Calculated results with some random noise added

approximate hybrid DFT (HSE06) predicts that the Hf_Zr-Y_Zr associate in m-ZrO2 has a binding energy Eb for Hf_Zr^0 + Y_Zr^0 ⇌ (Hf_Zr-Y_Zr)^0 (positive = bound) of 0.11 eV. approximate hybrid DFT (HSE06) predicts that the Ca_Ga-F_N associate in wurtzite GaN has a binding energy Eb for Ca_Ga^-1 + F_N^0 ⇌ (Ca_Ga-F_N)^-1 (positive = bound) of 1.04 eV. approximate hybrid DFT (HSE06) gives the Ca_Hf-F_O associate in baddeleyite-type HfO2 (remark: the host may rearrange around Ca_Hf–F_O(+1); the host may rearrange around Ca_Hf(0)) a binding energy Eb for Ca_Hf^0 + F_O^+1 ⇌ (Ca_Hf-F_O)^+1 (positive = bound) of 0.1 eV. approximate hybrid DFT (HSE06) gives the Mg_Ga-Sn_Ga associate in beta-Ga2O3 (C2/m) a binding energy Eb for Mg_Ga^-1 + Sn_Ga^+1 ⇌ (Mg_Ga-Sn_Ga)^0 (positive = bound) of 0.65 eV.